- trigonal CaZn2P2(10-11)/cubic Ge(110) interface, fit 3: ML-r2SCAN+rVV10 (remark: this method failed a lab check) interface separation energy 0.75 J/m^2
- rhombohedral KLuS2(10-14)/orthorhombic CsS(101) interface, fit 2: ML-r2SCAN+rVV10 (remark: this method failed a lab check) interface separation energy 0.35 J/m^2
- rhombohedral Y2C(0001)/orthorhombic Ba3P4(100) interface, fit 3: ML-r2SCAN+rVV10 (remark: this method failed a lab check) interface separation energy 1.77 J/m^2
- trigonal PtSe2(0001)/hexagonal WC(10-10) interface: ML-r2SCAN+rVV10 (remark: this method failed a lab check) interface separation energy 0.69 J/m^2